These calculated values have been blurred a little, so none is exact.

The approximate r2SCAN+rVV10 with HSE06 band edges functional places the electron barrier from the lower sheet into the upper for a WSeTe/MoSSe van der Waals heterostructure at 0.73 eV.
The approximate r²SCAN data give the segregation energy per defect for a Σ5(310) grain boundary in Mo with C in hole 1 and O in hole 2 and C for its tight atom as -1.8 eV.
If you need the segregation energy (from the interior of Si0.5Ge0.5) for S in place of Ge or Si at the interface of Si0.5Ge0.5 on Si(110) (1.19×10¹⁴ per cm²) (remark: the alloy is an ordered stand-in), approximate HSE06 gives 0.1 eV.
Density functional theory with approximate r2SCAN+rVV10 with HSE06 band edges puts the valence offset (film less substrate) for P42/mnm CoF2(100) on P63/m Si3N4(10-10) at 0.4 eV.
The approximate HSE06 data give the binding energy (positive if they attract) (between neutral defects) for the Ga–vacancy complex (Ga$_\text{Mg}$–V$_\text{Mg}$) in magnesium oxide (No. 225) as about 6.19 eV.
With approximate r2SCAN (VASP, on a learned potential's structure, cutoff ev: 450, mesh ang: 32, semicore: True), the segregation energy per defect for a Σ5(210) GB in Rh with interstitial O at site 1 is -1.52 eV.
Turning to Fm-3m MgO(100) on P63/mmc MoTe2(0001), the approximate r2SCAN+rVV10 with HSE06 band edges conduction offset (film less substrate) amounts to 4.71 eV.
Approximate r2SCAN+rVV10 with HSE06 band edges | the P6$_{3}$/mmc WS$_{2}$(0001)/R$\bar{3}$m TlBiS$_{2}$(0001) interface | conduction offset (film less substrate) | 0.1 eV
